Surrogate-model predictions for real and hypothetical materials (not calculations).

We ran ML-r²SCAN+rVV10 on N-ended MoN(112̄0) with a Pt(111) overlayer (remark: this method failed a lab check) and found that its ideal work of separation (W_sep) is 1.96 J m⁻². When a (101̄)-oriented MnPdO₄ surface in C2/m (from the bulk band edges) is calculated with ML-hybrid DFT (HSE06), the IP is 8.37 eV. When a (114)-oriented LaPt₂Au₄ surface in I4/mmm is calculated with ML-DFT (r2SCAN), the surface energy per unit area is 1.04 J m⁻². When a (213)-oriented NaCrN₂ surface in I4̄2d is calculated with an ML model of the study of adsorption in HSE06 (starting from r²SCAN's structures), the E_ads of H₂O (HSE06) is -0.86 eV. When VCrRhPt in R3 is calculated with ML-DFT (r2SCAN), the predicted band gap E_g is 0.00 eV. We ran ML-hybrid DFT (HSE06) on AgBi12In19O48 in P-1 and found that its optical permittivity ε_opt is 5.12. When Si₁₆O₃₁ in P312 is calculated with ML-r²SCAN+rVV10 (remark: without LO-TO splitting), the highest-frequency Γ mode without LO–TO splitting is 1265 cm^-1. When Aem2 Bi2TeO5(100) on P-4m2 Si3Ge(112) [diamond structure (110)] is calculated with ML-r²SCAN+rVV10 with HSE06 band edges, the valence band discontinuity ΔE_v (positive if higher in Bi₂TeO₅) is -2.05 eV.